Surrogate-model predictions

ML-r2SCAN+rVV10 gives P6/mmm ScB2(11-20) on R-3m KErTe2(10-11) (remark: this method failed a lab check: work of separation) a work of separation of 1.11 J/m². ML-r2SCAN+rVV10 gives Cmcm Nb2B3(010) on P63/mmc Co(10-10) a work of separation of 4.27 J/m². ML-r2SCAN+rVV10 gives the hexagonal Tm(0001)/hexagonal Hf(10-11) interface a work of separation of 3.1 J/m². ML-r2SCAN+rVV10 gives P42/mnm IrO2(110) on Fm-3m MnS(100) (remark: this method failed a lab check: work of separation) a work of separation of 1.35 J/m². ML-r2SCAN+rVV10 predicts that the TiSi₂(001) (C49 type)–Y(0001) interface (remark: this method has passed no lab check, and failed one on pairs that react) has a work of separation of 2.99 J/m². ML-r2SCAN+rVV10 gives the SiO₂(100) (rutile type)–Al(111) interface (remark: this method failed a lab check: a work of adhesion's change between two substrates) a work of separation of 0.33 J/m². ML-r2SCAN+rVV10 gives the tetragonal CoGa₃(001)/CsCl-type LiTl(110) interface a work of separation of 1.79 J/m². ML-r2SCAN+rVV10 predicts that the α-MoGe₂(100)/hexagonal CrSb(0001) interface has a work of separation of 2.68 J/m².